| Compound | Space group | Case | Theory | Remark | Result |
|---|---|---|---|---|---|
| Hf(0001) on BeAl2O4(100) (olivine structure) | - | - | ML-r2SCAN+rVV10 with HSE06 band edges | - | n-type Schottky barrier height 4.11 eV |
| Ir3Rh/a-HfO2 gate stack | - | - | ML-r2SCAN | a learned potential made the glass | unrelaxed W_sep 1.81 J m⁻² |
| a-GeSiSeS (atomic ratio Ge:Si:Se:S = 12:21:9:58) | - | - | ML-r2SCAN with HSE06's shift | a learned potential made the glass; this method failed a lab check | predicted band gap energy by the Tauc method 2.51 eV |
| Mg3Sb2As4 | No. 164 | - | ML-HSE06 | - | predicted Eg 0.00 eV |
| Ni2B in contact with CdTe(001) | - | - | ML-r2SCAN with HSE06 band edges | this method failed a lab check | n-type Schottky barrier height 0.49 eV |
| DyIn(BO3)2 | No. 148 | at 300 K | ML-r2SCAN | - | phonon thermal conductivity of the isotopically pure crystal 8.8 W m-1 K-1 |
| CuAlO2 | No. 194 | - | ML-r2SCAN | - | lattice contribution to the thermal conductivity at 300 K (directional average, single isotope per element, r2SCAN + BTE) 63 W m-1 K-1 |
| TaP2H25C22SO8 | No. 1 | - | ML-r2SCAN+rVV10 | - | predicted Eg 2.95 eV |
| Sr4PbZn2Ge3O14 | P21 | - | ML-r2SCAN | - | modulus of rigidity 34.6 GPa |
| YScMo2O8 | No. 1 | - | ML-r2SCAN | - | predicted Eg 0.44 eV |
| CaZnGe2W2O12 | No. 163 | - | ML-HSE06 | - | predicted Eg 4.25 eV |
| MgGa(CN2)N | No. 26 | - | ML-r2SCAN+rVV10 | - | enthalpy of formation -0.62 eV/atom |
| N10As14O35 | No. 1 | - | ML-r2SCAN | - | bulk modulus B 24.6 GPa |
| a-GaGeAsTeSe (atomic ratio Ga:Ge:As:Te:Se = 11:8:30:8:43) | - | - | ML-HSE06 | a learned potential made the glass | predicted band gap Eg excluding band-tail states 1.94 eV |
| Mg6SeS5 | No. 12 | substitutional fluorine on the selenium site, in the growth that favours it most | ML-r2SCAN with HSE06 band edges | further charges may be stable | defect formation energy E^f for a mid-gap Fermi level 0.29 eV |
| film of hexagonal InN(0001)A on monoclinic Te2O5(100) | - | - | ML-r2SCAN+rVV10 | this method failed a lab check | work of separation 2.39 J m⁻² |
| ErInSn3MoAs4O23 | P-1 | - | ML-r2SCAN+D4 | - | bulk modulus B 79 GPa |
| ErCl3 | No. 12 | - | ML-r2SCAN+rVV10 | - | hole effective mass 2.33 m₀ |
| Ba6Ru3O14 | No. 143 | - | ML-HSE06 | - | optical permittivity ε_opt 3.98 |
| (100) TlAlSiO4 surface | No. 14 | - | ML-r2SCAN | - | γ_surf 0.63 J m⁻² |
| amorphous Zn0.6Ho0.4O1.2 on 4H-SiC | - | - | ML-r2SCAN with hybrid band edges | a learned potential made the glass; this method failed a lab check; 4f levels left out | CBO (Zn0.6Ho0.4O1.2 − 4H-SiC) -1.12 eV |
| Si7IrRu2O20 | No. 18 | substitutional phosphorus on the silicon site | ML-r2SCAN with HSE06 band edges | further charges may be stable | acceptor ionization energy (-1/0) 2.48 eV |
| TbMnCo3Ni | Pmm2 | - | ML-r2SCAN | - | room-temperature resistivity 32.9 micro-ohm cm |
| film of monoclinic Ni3Sn4(100) on tetragonal CdZnTe2(100) [zincblende (110)] | - | - | ML-r2SCAN+rVV10 with HSE06 band edges | this method failed a lab check | n-type Schottky barrier height 0.79 eV |